Machine-learning estimates for materials that may not exist.

Compound & Space group & Case & Theory & Remark & Formation energy with the Fermi level at midgap [eV] \\
\hline
Lu₂Mo₃O₁₂ (lutetium molybdate) & Pba2 & interstitial O, at the chemical potential limit most favorable to the defect & ML-r2SCAN with HSE06 band edges & further charges may be stable & 2.55 \\
PuKTeSe & R3m & K-on-Te antisite defect, at the chemical potential limit most favorable to the defect & ML-r2SCAN+rVV10 with HSE06 band edges & further charges may be stable & 1.79 \\